ML-DFT (r2SCAN) predicts that Nd3Bi4Sb2Ir3 (#14) has a room-temperature resistivity of 82 micro-ohm cm. ML-DFT (r2SCAN) gives TaRu3C (#221) a room-temperature resistivity of 36.5 micro-ohm cm.